Compound & Symmetry & Case & Functional & Remark & Result \\
\hline
a-HfBTiO$_{x}$ (Hf:B:Ti = 62:30:8) & - & - & ML-r2SCAN with HSE06's shift & a learned potential made the glass; this method failed a lab check & estimated Tauc gap 4.43 eV \\
monoclinic C$_{5}$H$_{8}$N$_{4}$OS & #14 & - & ML-HSE06 & - & estimated band gap 4.45 eV \\
tetragonal magnesium germanium nitride & #115 & - & ML-r2SCAN & - & bulk modulus 166 GPa \\
hexagonal Ba$_{6}$Cu$_{2}$Ge$_{3}$Au$_{4}$ & #194 & - & ML-r2SCAN & - & formation energy -0.63 eV per atom \\
Nb6MoNi & I4/mmm & - & ML-r2SCAN & - & plasma frequency 4.58 eV \\
In$_{0.4375}$Al$_{0.5625}$As/Zn$_{0.3125}$Cd$_{0.625}$Mg$_{0.0625}$S heterostructure, (110) orientation, at the in-plane lattice constant of Ge & - & - & ML-HSE06 + spin-orbit coupling & this method failed a lab check & hole barrier from the first layer into the second 1.47 eV \\
Y3(SeO3)4F & P63 & - & ML-r2SCAN & - & electron effective mass 7.3 electron masses \\
orthorhombic Cu$_{2}$NiSiTe$_{4}$ & #31 & copper–nickel anti-site defect pair, charge: 0 & ML-r2SCAN & - & energy to exchange two nearby atoms 0.11 eV \\